Surrogate-model predictions

When a complex of Au replacing a Si atom and F substituting for C in 4H-SiC is calculated with ML-estimated HSE06 (remark: shallow levels aren't counted), the ε(+1/0) above the valence band maximum is 1.22 eV.

We ran estimated HSE06 on substitutional W on the Hf site as a nearest neighbour of Ti at a site normally held by Hf in monoclinic HfO2 (remark: shallow levels aren't counted) and found that its position of the +2/+1 level above the VBM is 2.9 eV.

When a nearest-neighbor pair of a vacant Ge site and C at a Ge site in quartz-type GeO2 is calculated with ML-predicted HSE06 (remark: shallow levels aren't counted), the ε(0/-1) − E_V is 3.46 eV.

When the 1NN complex of a single C atom replacing N with Fe at a site normally held by Al in wurtzite AlN is calculated with ML-estimated HSE06 (remark: shallow levels aren't counted), the transition level above valence band (+1/0) is 0.7 eV.

When one Mn atom in place of a host Ga atom adjacent to an empty O lattice site in beta-Ga2O3 (C2/m) is calculated with ML-HSE06 (remark: shallow levels aren't counted), the +3/+2 level relative to the VBM is 0.82 eV.

When the Be_Sn-N_O complex in rutile SnO2 is calculated with ML-estimated HSE06 (remark: shallow levels aren't counted), the 0/-2 level, VBM-referenced is 2.05 eV.

When the 1NN complex of one Be atom in an interstitial position with Be at an interstitial site in zinc-blende InP is calculated with estimated HSE06 (remark: shallow levels aren't counted), the thermodynamic charge transition level (+4/+2) from the valence band is 0.23 eV.

When interstitial K next to interstitial Li in alpha-quartz SiO2 (P3221) is calculated with ML-estimated HSE06 (remark: shallow levels aren't counted), the location of ε(+2/0) above the valence band edge is 5.03 eV.

When a Be atom at an interstitial site beside P in place of one C atom in diamond is calculated with ML-estimated HSE06 (remark: shallow levels aren't counted), the location of ε(+1/0) above the valence band edge is 4.14 eV.

We ran ML-estimated HSE06 on the nearest-neighbour pair of a vacancy on the Ge sublattice and the Bi_Ge substitutional defect in germanium (remark: shallow levels aren't counted) and found that its -2/-3 level, VBM-referenced is 0.6 eV.

When one Li atom in place of a host La atom as a nearest neighbour of a single Si atom replacing Al in rhombohedral LaAlO3 is calculated with estimated HSE06 (remark: shallow levels aren't counted), the ε(+2/+1) above the valence band maximum is 0.21 eV.

When a complex of Ge substituting for La and Zn replacing a La atom in hexagonal La2O3 (P-3m1) is calculated with estimated HSE06 (remark: shallow levels aren't counted), the position of the -2/-4 level above the VBM is 4.57 eV.

We ran ML-estimated HSE06 on the Nb_Zn-Ti_Zn complex in ZnTe (F-43m) (remark: shallow levels aren't counted) and found that its +3/+2 charge-state transition energy above the VBM is 0.13 eV.

We ran estimated HSE06 on the nearest-neighbour configuration of Fe at a site normally held by Y and B on the Y sublattice in cubic Y2O3 (Ia-3) (remark: shallow levels aren't counted) and found that its transition level above valence band (-1/-2) is 5.12 eV.

We ran ML-estimated HSE06 on As occupying one Al site as a nearest neighbour of Cu at an interstitial site in alpha-Al2O3 (R-3c) (remark: shallow levels aren't counted) and found that its transition level for +3/+2 relative to the VBM is 3.17 eV.

We ran ML-HSE06 on Al on Si's site next to Te on O's site in HfSiO4 (I41/amd) (remark: shallow levels aren't counted) and found that its transition level above valence band (+3/+2) is 1.36 eV.